Properties predicted by machine learning for real and hypothetical materials (not calculations):

Q: What does ML-HSE06+D3 give for In2CrSnSe2 (space group R3m)?
A: The predicted band gap is 0.0 eV.

Task: estimate the ML-r2SCAN+rVV10 with HSE06 band edges result for monolayer PdSe2 on Pb(111) (remark: this method failed a lab check).
Answer: electron barrier 0.7 eV

Task: estimate the ML-HSE06 result for an oxygen-on-nitrogen substitution in strontium thiocyanate (space group C2/c, monoclinic) (remark: further charges may be stable).
Answer: transition level above valence band (0/-1) 3.4 eV

Q: What does an ML model of a dielectric-dependent hybrid + SOC give for the AgTaO3–AgNbxSb1−xO3 (x = 0.25) heterointerface, coherently strained to (001)-oriented BiAl0.25Sc0.75O3 (remark: this method failed a lab check)?
A: The hole barrier from the first layer into the second is 0.1 eV.

Q: What does an ML model of a dielectric-dependent hybrid + SOC give for the PbTiO3–Ba0.5Pb0.5Sn0.25Ti0.75O3 heterointerface, coherently strained to (001)-oriented PrScO3 (remark: this method failed a lab check)?
A: The hole barrier from the first layer into the second is 0.6 eV.

Q: What does ML-r2SCAN+rVV10 with HSE06 band edges give for Ta(110) on Bi2O3(010) (bismite structure)?
A: The electron barrier is 1.1 eV.

Task: estimate the ML-r2SCAN+rVV10 result for a dilute Ni impurity in carbon (space group P63/mmc, hexagonal).
Answer: heat of solution from its element 5.5 eV

Q: What does ML-r2SCAN give for Hf6Ge3AsH8O16 (space group C2/m, monoclinic)?
A: The bulk modulus is 52 GPa.

Q: What does ML-r2SCAN give for Pd9Sn2BiAs6 (space group Imm2)?
A: The energy of formation is -0.4 eV per atom.

Task: estimate the ML-r2SCAN result for RhV on amorphous Al2O3 (remark: a learned potential made the glass; this method failed a lab check).
Answer: effective work function 4.3 eV

Q: What does ML-r2SCAN give for amorphous SiO2/HfO2 with an oxide layer of 50% Dy and 50% Sn, at 3.6×10¹⁴ cations/cm² (remark: a learned potential made the glass; this method failed a lab check; the HfO2 is largely crystalline)?
A: The threshold shift is -0.20 V.

Q: What does ML-r2SCAN give for Ca3Ni6RuB2 (space group R-3m, rhombohedral) (remark: without LO-TO splitting)?
A: The top optical phonon is 582 cm⁻¹.

Task: estimate the ML-r2SCAN with HSE06 band edges result for Ge(111) with a TaRh3 overlayer (remark: this method failed a lab check).
Answer: electron barrier 0.7 eV

Task: estimate the ML-r2SCAN+rVV10 result for amorphous Zr14.6La11.5Lu6.1Ba6.1O61.7 (remark: a learned potential made the glass).
Answer: density 6.1 g/cm³

Task: estimate the ML-r2SCAN result for TiHfSn2 (space group R-3m).
Answer: predicted band gap 0.0 eV

Task: estimate the ML-r2SCAN+rVV10 with HSE06 band edges result for CuZn(110) on HfSiO4(101) (zircon structure).
Answer: electron barrier 3.5 eV

Task: estimate the ML-PBEsol result for Sr3Ti2VRu6 (space group Pmmn, orthorhombic).
Answer: bulk modulus 88 GPa

Q: What does an ML model of a dielectric-dependent hybrid + SOC give for the La0.5Bi0.5Sc0.5Y0.5O3–PbZrxTi1−xO3 (x = 0.5) heterointerface, coherently strained to (001)-oriented KNbO3 (remark: this method failed a lab check)?
A: The hole barrier from the first layer into the second is 0.0 eV.

Task: estimate the ML-r2SCAN result for a dilute Sb impurity in molybdenum.
Answer: heat of solution from its element 0.7 eV

Q: What does ML-r2SCAN+rVV10 give for CaAg2SiSe3S (space group Pna21, orthorhombic)?
A: The mean electron mass is 0.25 electron masses.

Task: estimate the ML-r2SCAN result for MgCd4O5 (space group I4132).
Answer: static permittivity 17

Q: What does ML-r2SCAN give for crystalline WN on amorphous ZrO2 with 4.5 O/nm² between them (remark: a learned potential made the glass)?
A: The unrelaxed work of separation is 4.2 J/m².

Task: estimate the ML-r2SCAN+rVV10 with HSE06 band edges result for Pbcm PbO(100) on P3121 GeO2(10-11).
Answer: valence offset (film less substrate) 3.1 eV

Q: What does ML-r2SCAN+D3 give for amorphous gallium-silicon-antimony-selenium (20 at.% Ga, 8 at.% Si, 11 at.% Sb and 61 at.% Se) (remark: a learned potential made the glass)?
A: The predicted gap without tail states is 1.9 eV.